Throughout this document, values are a machine-learned model's estimates of what the named functional would produce, not calculations or measurements. Some random noise has been added.

If ML-r2SCAN is used for Sn(100) in contact with Li2O(111) across an interface containing 13.7 atoms of S per square nanometre (remark: not checked against measurements), the resulting relaxed film-substrate work of separation is about 0.1 J/m².
With the ML-r²SCAN+rVV10 functional, the relaxed work of separation (cost per unit area of detaching the film, with the impurity on the more favourable face) for Cu(001) on MgF2(110) with a sheet density of 6.3e14 S atoms per cm² between them (remark: this method failed a lab check: a work of adhesion's change between two substrates) works out to 0.3 J/m².
ML-r²SCAN+rVV10 relaxed separation energy per unit area for a layer of Ni(111) on a substrate of SnO2(100) with 1.3e15 Al atoms per square centimetre sandwiched between them (remark: this method failed a lab check: a work of adhesion's change between two substrates): 3.7 J/m².
For reference, the ML-r²SCAN+rVV10 separation energy per unit area (after relaxation, impurity kept on the side that minimizes the energy) for Rh(111) on TiSi(110) with 0.88 ML of Cr trapped beneath the film (remark: this method has passed no lab check, and failed one on pairs that react) is 4.9 J/m².
As for the NiAl(110)/Ta2C(01-12) junction incorporating 1.0e15 atoms/cm² of B (remark: not checked against measurements), the work of separation (relaxed, with the impurity staying on whichever surface gives the lower energy) with ML-r2SCAN comes out at about 3.0 J/m².
In the ML-r2SCAN description of Nb(110) deposited over F at 3/4 monolayer coverage on NaCl(110) (remark: not checked against measurements), the work of separation (relaxed, with the impurity staying on whichever surface gives the lower energy) is 0.31 J/m².
Checked the ML-r²SCAN+rVV10 relaxed separation work (lower of the values for leaving the impurity on the film or on the substrate) for CuAu(101) on NaF(001) with 1/2 ML of H where the two meet (remark: this method failed a lab check: a work of adhesion's change between two substrates) and got about 0.50 J/m².
With exchange and correlation described by ML-r2SCAN, the relaxed work of adhesion for an interface holding 2.8e14 C atoms per square centimetre between Sn(100) and TiSi(001) (remark: not checked against measurements) is 1.3 J/m².
Evaluating the relaxed work of separation (cost per unit area of detaching the film, with the impurity on the more favourable face) for the NiAl(110)-on-Ta2C(01-11) interface carrying 4.3 atoms/nm² of Cr (remark: not checked against measurements) with ML-r2SCAN gives about 2.9 J/m².
Turning to a layer of Bi(0001) on a substrate of YOF(0001) with 0.71 ML of H sandwiched between them (remark: this method failed a lab check: a work of adhesion's change between two substrates), the ML-r²SCAN+rVV10 relaxed separation energy per unit area amounts to 0.41 J/m².
The ML-r²SCAN+rVV10 number for the interfacial work of separation of a layer of Mo(110) on a substrate of Mo-terminated Mo2B(001) with H at a dose of 1.1e15 cm^-2 sandwiched between them (remark: this method has passed no lab check, and failed one on pairs that react) is 4.1 J/m².
In the case of Nb(110) on NaCl(110) with a sheet density of 4.6e14 H atoms per cm² trapped beneath the film (remark: this method failed a lab check: a work of adhesion's change between two substrates), the relaxed work of separation (impurity left on the energetically preferred surface) from ML-r²SCAN+rVV10 is 0.7 J/m².
For the separation energy per unit area (after relaxation, impurity kept on the side that minimizes the energy) of Al3Sc(111)/NbB(010) with O at a dose of 3.2e14 cm^-2 between film and substrate (remark: this method has passed no lab check, and failed one on pairs that react), ML-r²SCAN+rVV10 yields 3.24 J/m².
Within the ML-r²SCAN+rVV10 approximation, the separation energy per unit area (after relaxation, impurity kept on the side that minimizes the energy) for Ti(0001) on ScN(001) with 8.9 atoms of Mn per square nanometre where the two meet (remark: this method failed its lab check) takes the value about 2.9 J/m².
According to ML-r2SCAN, the work of adhesion (energy per area to part the interface into relaxed surfaces, leaving the impurity where the energy is lower) for Ir(111) in contact with OsB2(110) across an interface containing an amount of Mn equivalent to 0.27 ML (remark: not checked against measurements) equals 3.7 J/m².
Within the ML-r2SCAN approximation, the interfacial work of separation for CuPd(110) on PbF2(111) with 5.8e14 N atoms per square centimetre between them (remark: not checked against measurements) takes the value 0.06 J/m².
Based on ML-r²SCAN+rVV10, the work of separation after relaxation for Cr(110) in contact with TiN(110) across an interface containing a sheet density of 7.9e14 Cl atoms per cm² (remark: this method has passed no lab check, and failed one on pairs that react) is estimated at 0.86 J/m².
